Predictions of a model fitted to DFT for materials that may not exist (not first-principles results).

Zn2(O2)(MoO4)2 (space group P21/c, #14) by ML-r²SCAN → electron density of states mass 9 m_e
Y4La4O11F2 (space group C2/c, #15) by ML-r²SCAN → electron density of states mass 1.9 m_e